Estimated by a model fitted to DFT

* HfO2 (Pca21), Ba on Hf's site next to interstitial Mn: ML-predicted HSE06 (remark: shallow levels aren't counted) transition level above valence band (+3/+2) 1.16 eV
* alpha-aluminum(III) oxide, Cu–Ge complex (Cu_i–Ge_Al): ML-estimated HSE06 (remark: shallow levels aren't counted) transition level above valence band (+3/+2) 2.16 eV
* 3C-SiC (F-43m), N on C's site next to interstitial Co: estimated HSE06 (remark: shallow levels aren't counted) transition level above valence band (+1/0) 2.08 eV
* monoclinic zirconium(IV) oxide, Cd–Ba complex (CdZr–BaZr): ML-predicted HSE06 binding energy (positive if they attract) (Ba_Zr(-2) + Cd_Zr(-2) → Ba_Zr–Cd_Zr(-4)) -0.4 eV
* monoclinic ordered Hf0.5Zr0.5O2 (Pc, monoclinic), W–Ta complex (WHf–TaHf), ordered alloy phase: estimated HSE06 binding energy (positive if they attract) (Fermi level at mid-gap) 0.02 eV
* monoclinic indium gallium zinc oxide (InGaZnO4) (P2/m, monoclinic), Mg–Cd complex (MgIn–CdGa), ordered alloy phase: ML-HSE06 (remark: shallow levels aren't counted) transition level above valence band (+1/0) 0.19 eV
* β-gallium sesquioxide, Co–Ge complex (Co_i–Ge_Ga): ML-estimated HSE06 (remark: shallow levels aren't counted) transition level above valence band (+3/+2) 2.09 eV
* gallium mononitride (GaN), Zr–Be complex (ZrGa–BeGa): estimated HSE06 binding energy (positive if they attract) (Be_Ga(-1) + Zr_Ga(+1) → Be_Ga–Zr_Ga(0)) 0.6 eV
* aluminium nitride (AlN), Mn diffusing interstitially, 3+ charge state: ML-estimated r²SCAN migration barrier 2.25 eV
* zinc monoxide (ZnO), I–Cu complex (IO–CuZn): ML-predicted HSE06 binding energy (positive if they attract) (between neutral defects) 0.96 eV